{"compound": "Sr2ZnTeS6", "space_group": "P21/c", "method": "ML-r²SCAN", "K0 [GPa]": 50.6}
{"compound": "cubic hafnium nitride (100) on a tetragonal tetrapalladium sulfide (001) substrate", "method": "ML-r2SCAN+rVV10", "remark": "this method failed a lab check", "interfacial work of separation [J m⁻²]": 3.61}
{"compound": "monolayer zirconium disulfide on a tungsten disilicide (110) electrode", "method": "ML-r2SCAN+rVV10", "work of adhesion W_adh for rigid separation [J m⁻²]": 1.03}
{"compound": "CsLiMnAs2", "space_group": "I-4m2", "method": "ML-r2SCAN+rVV10", "shear modulus μ [GPa]": 18.7}